Estimates from a network trained on simulations for possibly hypothetical materials (not calculations):

triclinic Li16H12FNO3 (P-1, No. 2) / ML-r²SCAN+rVV10 / electron effective mass: 1.1 m_e
orthorhombic Mg2GaSbN4 (Pmn2_1, No. 31), point defect O(N) / ML-HSE06 (remark: further charges may be stable) / transition level above valence band (+1/0): 2.6 eV
Pm-3m MgPd(110) on Pmn21 AgCu2PS4(010) / ML-r²SCAN+rVV10 with HSE06 band edges (remark: this method failed a lab check) / electron barrier: 1.4 eV
triclinic CdSn2F6·6H2O (P-1, No. 2) / ML-r²SCAN+rVV10 (remark: without LO-TO splitting) / highest zone-center phonon: 3649 cm-1
orthorhombic PdPtZn (Cmcm, No. 63) / ML-r2SCAN / shear modulus: 59 GPa
monoclinic Cu2ZnGeTe3Se(010) (Cm, No. 8) / ML-RPBE / adsorption energy of C by RPBE: 4.4 eV
BeZn3In8Se16 (I4/m), Cr on Zn's site / ML-r²SCAN+rVV10 with HSE06 band edges (remark: further charges may be stable) / transition level above valence band (+1/0): 0.7 eV
K (110)/β-gallia-type Al2O3 (100) / ML-r²SCAN+rVV10 with HSE06 band edges / electron barrier: 0.9 eV